amorphous Al65Lu35 oxynitride with 56% N by ML-r2SCAN+rVV10 (remark: a learned potential made the glass) → formation energy E_f -2.28 eV atom⁻¹
cubic CsRu(CN)3 in I-43m by ML-DD-r2SCANH with spin-orbit coupling → predicted band-gap energy 4.93 eV